BL MnS2 was studied in ML-r²SCAN+rVV10 (remark: this method failed a lab check), where its W_sep equals 0.30 J/m².